Learned estimates of DFT results (not calculations).

We ran ML-DFT-r2SCAN on a (101)-oriented surface of HfPt3Al (C2/m) and found that its surface energy is 1.79 J/m2.